A fitted model's guesses for possibly hypothetical materials (not simulated directly).

We ran ML-r2SCAN on amorphous Ta18.2Si16.1O41.4N24.3 (remark: a learned potential made the glass) and found that its formation energy is -2.1 eV/atom.

When Sr2GeSe2O2 in Ama2 is calculated with ML-r2SCAN, the mean lattice thermal conductivity with one isotope of each element at 300 K by the Boltzmann equation in r2SCAN is 2.0 W/(m K).